Formula & Symmetry & Functional & Result \\
\hline
P21/c Pd7Se2(100)/Fm-3m Cu(111) junction & - & ML-r²SCAN+rVV10 & shortest distance across 2.43 Å \\
F-43m SiC(110)/P21/c TaON(100) & - & ML-r²SCAN+rVV10 with HSE06 band edges & conduction offset (film less substrate) 0.20 eV \\
Rb3AcBi2O6 & No. 164 & ML-hybrid DFT (HSE06) & estimated least direct gap 4.23 eV \\
Ca4ErTa6P2Pd2Rh9 & No. 164 & ML-DFT (r2SCAN) & elastic constant (C13) 86 GPa \\
La3RhZn & No. 69 & ML-DFT (r2SCAN) & interband ε2 (1 eV) 46.1 \\
HfMnCu4Al2 & P4/mmm & ML-DFT (r2SCAN) & cohesive energy 4.31 eV/atom \\
BaIn2 & No. 194 & ML-DFT (r2SCAN) & elastic constant (C13) 16 GPa \\
antimony sulfochloride & No. 10 & ML-r²SCAN+rVV10 & estimated least direct gap with spin-orbit coupling 1.90 eV \\
La3In3Rh2F24 & No. 2 & ML-DFT (r2SCAN) & vibrational free energy (1000 K) -301 meV/atom \\
Sr3BSb3 & No. 123 & ML-DFT (r2SCAN) & estimated gap slope with log volume 1.49 eV \\
Ti3N4 & Pm-3m & ML-DFT (r2SCAN) & density 4.65 g/cm³ \\
La3Cu2Zn3 & No. 63 & ML-DFT (r2SCAN) & reflectance (450 nm) 57.1 % \\
Nd2CdO4 & No. 12 & ML-DFT (r2SCAN) & refractive index 2.05 \\
LaY2In6 & No. 191 & ML-DFT (r2SCAN) & absorption of a small sphere in water (700 to 1350 nm) 4.68 μm²/μm³ \\
Nb8Si & I4/mmm & ML-DFT (r2SCAN) & absorption of a small sphere in water (400 to 700 nm) 12.4 μm²/μm³ \\
LaPtZn6 & P4/mmm & ML-DFT (r2SCAN) & permittivity at 633 nm (ε2) 15.6 \\
FePtSi2 & P21/c & ML-DFT (r2SCAN) & interband ε2 (1 eV) 18.8 \\
Zn2AlAsSe2 & No. 21 & ML-DFT (r2SCAN) & mean longitudinal polar phonon 33.6 meV \\
YPd2Zn & No. 194 & ML-DFT (r2SCAN) & interband ε2 (1.25 eV) 17.2 \\
Cs2Pa2TaNbO11 & No. 14 & ML-DFT (r2SCAN) & vibrational free energy (1000 K) -287 meV/atom \\
LaSr2Si2 & No. 139 & ML-DFT (r2SCAN) & least unscreened plasma energy over polarisations 1.31 eV \\
NbGe2PdPt & P4/mmm & ML-DFT (r2SCAN) & states at Fermi level 0.510 per eV per atom \\
ZnTe/ZnSTe (68.75% Te) interface on GaSb(110) & - & ML-HSE06 + SOC & estimated first layer's gap 1.97 eV \\
Ca2Ir4CuGe3 & No. 115 & ML-DFT (r2SCAN) & least unscreened plasma energy over polarisations 2.53 eV \\